## amorphous niobium titanium hafnium oxide (Ti/(Nb+Ti+Hf) = 0.41, Hf/(Nb+Ti+Hf) = 0.07)
ML-r2SCAN with HSE06's shift results
remark: a learned potential made the glass; this method failed a lab check
predicted band gap energy by the Tauc method: 4.11 eV

## amorphous hafnium lead boron oxide (Pb/(Hf+Pb+B) = 0.14, B/(Hf+Pb+B) = 0.07)
ML-r2SCAN with HSE06's shift results
remark: a learned potential made the glass; this method failed a lab check
predicted band gap energy by the Tauc method: 4.37 eV

## a-As–Sb–Se (15 at.% As, 17 at.% Sb and 68 at.% Se)
ML-r2SCAN with HSE06's shift results
remark: a learned potential made the glass; this method failed a lab check
predicted band gap energy by the Tauc method: 1.35 eV

## amorphous tin aluminum germanium oxide (Al/(Sn+Al+Ge) = 0.2, Ge/(Sn+Al+Ge) = 0.2)
ML-r2SCAN with HSE06's shift results
remark: a learned potential made the glass; this method failed a lab check
predicted band gap energy by the Tauc method: 2.74 eV

## amorphous tin indium hafnium zinc oxide (In/(Sn+In+Hf+Zn) = 0.21, Hf/(Sn+In+Hf+Zn) = 0.21, Zn/(Sn+In+Hf+Zn) = 0.11)
ML-r2SCAN with HSE06's shift results
remark: a learned potential made the glass; this method failed a lab check
predicted band gap energy by the Tauc method: 2.82 eV

## amorphous silicon aluminum oxide (Al/(Si+Al) = 0.37)
ML-r2SCAN with HSE06's shift results
remark: a learned potential made the glass; this method failed a lab check
predicted band gap energy by the Tauc method: 6.50 eV

## a-SiBON (34.6 at.% Si, 3.4 at.% B, 37.2 at.% O and 24.8 at.% N)
ML-r2SCAN with HSE06's shift results
remark: a learned potential made the glass; this method failed a lab check
predicted band gap energy by the Tauc method: 5.24 eV

## amorphous Si96Hf4 oxide
ML-r2SCAN with HSE06's shift results
remark: a learned potential made the glass; this method failed a lab check
predicted band gap energy by the Tauc method: 7.22 eV

## amorphous aluminum zirconium germanium oxide (Zr/(Al+Zr+Ge) = 0.31, Ge/(Al+Zr+Ge) = 0.09)
ML-r2SCAN with HSE06's shift results
remark: a learned potential made the glass; this method failed a lab check
predicted band gap energy by the Tauc method: 5.45 eV

## amorphous silicon tantalum lanthanum hafnium oxide (Ta/(Si+Ta+La+Hf) = 0.3, La/(Si+Ta+La+Hf) = 0.2, Hf/(Si+Ta+La+Hf) = 0.19)
ML-r2SCAN with HSE06's shift results
remark: a learned potential made the glass; this method failed a lab check
predicted band gap energy by the Tauc method: 5.22 eV

## amorphous silicon tellurium aluminum oxide (Te/(Si+Te+Al) = 0.4, Al/(Si+Te+Al) = 0.1)
ML-r2SCAN with HSE06's shift results
remark: a learned potential made the glass; this method failed a lab check
predicted band gap energy by the Tauc method: 3.97 eV

## amorphous Y54S46 oxide
ML-r2SCAN with HSE06's shift results
remark: a learned potential made the glass; this method failed a lab check
predicted band gap energy by the Tauc method: 6.34 eV

## amorphous In19Sn3Si69Te9
ML-r2SCAN with HSE06's shift results
remark: a learned potential made the glass; this method failed a lab check
predicted band gap energy by the Tauc method: 0.77 eV

## a-In–Sb–Se (65 at.% In, 4 at.% Sb and 31 at.% Se)
ML-r2SCAN with HSE06's shift results
remark: a learned potential made the glass; this method failed a lab check
predicted band gap energy by the Tauc method: 0.41 eV

## a-Ga–Ge–As (27 at.% Ga, 21 at.% Ge and 52 at.% As)
ML-r2SCAN with HSE06's shift results
remark: a learned potential made the glass; this method failed a lab check
predicted band gap energy by the Tauc method: 0.89 eV

## amorphous Hf63Lu37 oxynitride with 67% N
ML-r2SCAN with HSE06's shift results
remark: a learned potential made the glass; this method failed a lab check
predicted band gap energy by the Tauc method: 2.98 eV

## amorphous Sc56Ir44 oxide
ML-r2SCAN with HSE06's shift results
remark: a learned potential made the glass; this method failed a lab check
predicted band gap energy by the Tauc method: 3.84 eV

## amorphous Fe59W41 oxynitride with 48% N
ML-r2SCAN with HSE06's shift results
remark: a learned potential made the glass; this method failed a lab check
predicted band gap energy by the Tauc method: 2.95 eV

## a-Sn–Te–S (15 at.% Sn, 68 at.% Te and 17 at.% S)
ML-r2SCAN with HSE06's shift results
remark: a learned potential made the glass; this method failed a lab check
predicted band gap energy by the Tauc method: 0.40 eV

## a-Ag–Se–S (22 at.% Ag, 41 at.% Se and 37 at.% S)
ML-r2SCAN with HSE06's shift results
remark: a learned potential made the glass; this method failed a lab check
predicted band gap energy by the Tauc method: 0.80 eV

## amorphous zinc germanium tungsten tin oxide (Ge/(Zn+Ge+W+Sn) = 0.24, W/(Zn+Ge+W+Sn) = 0.19, Sn/(Zn+Ge+W+Sn) = 0.14)
ML-r2SCAN with HSE06's shift results
remark: a learned potential made the glass; this method failed a lab check
predicted band gap energy by the Tauc method: 3.85 eV

## amorphous barium phosphorus calcium oxide (P/(Ba+P+Ca) = 0.15, Ca/(Ba+P+Ca) = 0.13)
ML-r2SCAN with HSE06's shift results
remark: a learned potential made the glass; this method failed a lab check
predicted band gap energy by the Tauc method: 4.09 eV

## a-Si–As–Te–S (8 at.% Si, 17 at.% As, 10 at.% Te and 65 at.% S)
ML-r2SCAN with HSE06's shift results
remark: a learned potential made the glass; this method failed a lab check
predicted band gap energy by the Tauc method: 1.66 eV

## amorphous tantalum barium bismuth oxide (Ba/(Ta+Ba+Bi) = 0.28, Bi/(Ta+Ba+Bi) = 0.16)
ML-r2SCAN with HSE06's shift results
remark: a learned potential made the glass; this method failed a lab check
predicted band gap energy by the Tauc method: 4.49 eV

## amorphous Hf69Ta21Zr10 oxide
ML-r2SCAN with HSE06's shift results
remark: a learned potential made the glass; this method failed a lab check
predicted band gap energy by the Tauc method: 4.98 eV

## amorphous Ga64Al30Ge6 oxide
ML-r2SCAN with HSE06's shift results
remark: a learned potential made the glass; this method failed a lab check
predicted band gap energy by the Tauc method: 3.76 eV

## amorphous Ge15Se82Bi3
ML-r2SCAN with HSE06's shift results
remark: a learned potential made the glass; this method failed a lab check
predicted band gap energy by the Tauc method: 1.60 eV

## amorphous silicon boron calcium oxide (B/(Si+B+Ca) = 0.28, Ca/(Si+B+Ca) = 0.21)
ML-r2SCAN with HSE06's shift results
remark: a learned potential made the glass; this method failed a lab check
predicted band gap energy by the Tauc method: 6.96 eV

## amorphous lanthanum magnesium oxide (Mg/(La+Mg) = 0.07)
ML-r2SCAN with HSE06's shift results
remark: a learned potential made the glass; this method failed a lab check
predicted band gap energy by the Tauc method: 4.85 eV

## amorphous Si53Ti27B20 oxide
ML-r2SCAN with HSE06's shift results
remark: a learned potential made the glass; this method failed a lab check
predicted band gap energy by the Tauc method: 4.83 eV

## a-Sn–Te–S (9 at.% Sn, 57 at.% Te and 34 at.% S)
ML-r2SCAN with HSE06's shift results
remark: a learned potential made the glass; this method failed a lab check
predicted band gap energy by the Tauc method: 0.58 eV

## amorphous zirconium tantalum lanthanum oxide (Ta/(Zr+Ta+La) = 0.2, La/(Zr+Ta+La) = 0.15)
ML-r2SCAN with HSE06's shift results
remark: a learned potential made the glass; this method failed a lab check
predicted band gap energy by the Tauc method: 4.99 eV